The numbers that follow are not calculations or measurements: all are machine-learned estimates of what the specified method would give. Some random noise has been added.

In the ML-predicted r²SCAN description of TiN (001)/MoB (112) with 13.0 atoms of Mg per square nanometre between film and substrate (remark: not checked against measurements), the impurity-modified work of separation is 0.8 J/m^2.
Going by ML-predicted r2SCAN+rVV10, the relaxed separation energy per unit area for Au (001) in contact with VN (110) across an interface containing N at 0.33 monolayer coverage (remark: this method has passed no lab check, and failed one on pairs that react) should be 1.8 J/m^2.
Estimated relaxed separation work for Bi (0001) on Ta-terminated TaB2 (0001) with C at a coverage of 2.43 ML trapped beneath the film (remark: not checked against measurements) (ML-predicted r²SCAN): 0.48 J/m^2.
ML-predicted r2SCAN+rVV10 relaxed work of separation (impurity left on the energetically preferred surface) for Pt (001) deposited over an amount of Cl equivalent to 1 ML on PtCoO2 (11-20) (remark: this method has passed no lab check, and failed one on pairs that react): 2.0 J/m^2.
Checked the ML-predicted r²SCAN interfacial work of separation for Mo (110) on CoSi (110) with 0.92 ML of S trapped beneath the film (remark: not checked against measurements) and got about 1.4 J/m^2.
Checked the ML-predicted r2SCAN+rVV10 work of separation (relaxed, with the impurity staying on whichever surface gives the lower energy) for the Rh (111)/LiGaO2 (010) stack with 11.2 atoms/nm² of Si between the layers (remark: this method failed a lab check: a work of adhesion's change between two substrates) and got 1.6 J/m^2.
As for TiN (001)/TiO2-terminated SrTiO3 (001) with an amount of Al equivalent to 0.12 ML between film and substrate (remark: not checked against measurements), the separation energy per unit area (after relaxation, impurity kept on the side that minimizes the energy) with ML-predicted r²SCAN comes out at 1.0 J/m^2.
Question: For the Ru (0001)/B-terminated VB2 (0001) interface after the addition of 7.4e14 atoms/cm² of N (remark: this method has passed no lab check, and failed one on pairs that react), what is the work of separation (relaxed, with the impurity staying on whichever surface gives the lower energy) in ML-predicted r2SCAN+rVV10? Answer: about 2.7 J/m^2.
For Ni (111) on ZrSiO4 (101) with N impurities at 6.8e14 cm⁻² where the two meet (remark: this method failed a lab check: a work of adhesion's change between two substrates), we find the ML-predicted r2SCAN+rVV10 relaxed separation work to be about 1.32 J/m^2.
The ML-predicted r²SCAN result for the relaxed work of separation of the Au (111)/YOF (0001) junction incorporating an amount of Zr equivalent to 1/4 ML (remark: not checked against measurements) is 0.8 J/m^2.
For reference, the ML-predicted r²SCAN relaxed work of separation (impurity left on the energetically preferred surface) for an overlayer of Au (111) on Nb2O5 (111) with 11.9 atoms of S per square nanometre at the buried interface (remark: not checked against measurements) is about 0.0 J/m^2.
The entry for the TiN (001)-on-La-terminated La2SiO5 (010) interface carrying C at a coverage of 0.62 ML (remark: not checked against measurements) records the ML-predicted r²SCAN relaxed work of separation (cost per unit area of detaching the film, with the impurity on the more favourable face) as 0.0 J/m^2.
For the work of separation after relaxation of the Pd (111)/BaO-terminated BaSnO3 (001) interface with 5.9 atoms/nm² of Mg (remark: this method failed a lab check: a work of adhesion's change between two substrates), ML-predicted r2SCAN+rVV10 yields 2.3 J/m^2.
Using ML-predicted r2SCAN+rVV10, we find that the interfacial work of separation for the Ta (110)/C-terminated Ti3AlC (111) boundary decorated with Cl at a dose of 1.4e15 cm^-2 (remark: this method has passed no lab check, and failed one on pairs that react) is 2.6 J/m^2.
The ML-predicted r2SCAN+rVV10 value of the relaxed separation energy per unit area for Y (0001) in contact with HfC (001) across an interface containing 11.2 atoms of Cl per square nanometre (remark: this method has passed no lab check, and failed one on pairs that react) is 0.5 J/m^2.
